These calculated values have been blurred a little, so none is exact.

The average segregation energy per defect that approximate LDA (Quantum ESPRESSO, on a learned potential's structure) assigns to the Ru (10-14) GB + S interstitial (site #1) is about -2.58 eV.
Our approximate r2SCAN (Ansatz, on a learned potential's structure, coarse mesh) estimate of the average segregation energy per defect for a Σ19(331) grain boundary in Rh, second form, with H in hole 2 and O for its tight atom, in a 3-fold cell is about -0.23 eV.
Estimated average segregation energy per defect for a Σ11(332) Mo GB with C inserted interstitially at position 1 (approximate r2SCAN (Ansatz, relaxing)): -2.4 eV.
The short answer is that the approximate r2SCAN (VASP, on a learned potential's structure, coarse mesh) average segregation energy per defect for a Σ5(210) GB in Cu with S substituted at the compressed site (2× supercell) is -1.5 eV.
The short answer is that the approximate r²SCAN average segregation energy per defect for the S-doped Cu Σ19(331) grain boundary (large-volume substitutional site) is -0.3 eV.
The average segregation energy per defect that approximate r²SCAN assigns to the W Σ3(112) grain boundary with P substituted at the loose site is about -1.3 eV.
Note that the approximate r²SCAN average segregation energy per defect for a Σ5(210) GB in Cu with interstitial O at site 1 is about -0.95 eV.
Approximate r2SCAN (VASP, on a learned potential's structure, mesh ang: 32) | the Σ13(510) boundary of W with B occupying interstitial position 1 | average segregation energy per defect | about -4.58 eV
Entry for the second variant of the (11-23) grain boundary in ruthenium with sulfur occupying interstice 2: approximate r²SCAN average segregation energy per defect = -2.16 eV.
Property: average segregation energy per defect; system: a Σ11(332) Mo GB with O inserted interstitially at position 1; approximate r²SCAN value: -2.63 eV.
Applied to the P-doped Ir Σ19(331) grain boundary (interstitial site 1), approximate LDA (VASP, on a learned potential's structure) gives the average segregation energy per defect as -2.44 eV.
The approximate r²SCAN value of the average segregation energy per defect for a Σ3(111) grain boundary in Mo with C at interstitial site 1 is -1.81 eV.
The approximate r²SCAN average segregation energy per defect for the (110) twist boundary (Σ = 3) of molybdenum with O occupying the spacious Mo site is about -1.18 eV.
